Hi all, just a reminder that the ML-estimated band gap of Ga₂Ge₀.₀₂Si₀.₉₈O₅ is 6.13 eV.
What's the ML-estimated energy gap of Cs6Na3In3SbBr21? It's 2.79 eV.